Approximate values from a learned model for possibly hypothetical materials.

At the ML-r2SCAN meta-GGA level, ScCuIn5 (space group P4/mmm) shows a resistivity times mean free path along worst axis of 16.4 ×10⁻¹⁶ Ω m².
According to ML-r2SCAN meta-GGA, InWCo6 (space group P-6m2) has a resistivity times mean free path along worst axis of 24.2 ×10⁻¹⁶ Ω m².
According to ML-r2SCAN meta-GGA, Ba2Li3CaIn7Sb4Au3 (space group Amm2) has a resistivity times mean free path along worst axis of 105 ×10⁻¹⁶ Ω m².
At the ML-r2SCAN meta-GGA level, Ca3Ni2PtIn3 (space group P-62m) shows a resistivity times mean free path along worst axis of 19.2 ×10⁻¹⁶ Ω m².
At the ML-r2SCAN meta-GGA level, Al3VAgPt (space group R-3m) shows a resistivity times mean free path along worst axis of 31.0 ×10⁻¹⁶ Ω m².
According to ML-r2SCAN meta-GGA, Zr35Ti36NbAl36 (space group R-3m) has a resistivity times mean free path along worst axis of 32.8 ×10⁻¹⁶ Ω m².
At the ML-r2SCAN meta-GGA level, BaPd2 (space group Imma) shows a resistivity times mean free path along worst axis of 93 ×10⁻¹⁶ Ω m².
At the ML-r2SCAN meta-GGA level, Sr2LaIn3 (space group P-6) shows a resistivity times mean free path along worst axis of 44.4 ×10⁻¹⁶ Ω m².
According to ML-r2SCAN meta-GGA, Y5Al12Ga3Pt2Rh (space group P63/mmc) has a resistivity times mean free path along worst axis of 42.7 ×10⁻¹⁶ Ω m².
At the ML-r2SCAN meta-GGA level, YCu2GeC (space group Cmcm) shows a resistivity times mean free path along worst axis of 22.7 ×10⁻¹⁶ Ω m².
According to ML-r2SCAN meta-GGA, CaLaZn10 (space group Pmmm) has a resistivity times mean free path along worst axis of 20.5 ×10⁻¹⁶ Ω m².
At the ML-r2SCAN meta-GGA level, Zn3Ag2Al3 (space group Immm) shows a resistivity times mean free path along worst axis of 11.0 ×10⁻¹⁶ Ω m².